Surrogate-model predictions

ML-predicted r2SCAN+rVV10 gives a cubic Au(110)/tetragonal BaS₃(100) stack (remark: this method failed a lab check: work of separation) a work of separation of 0.93 J m-2.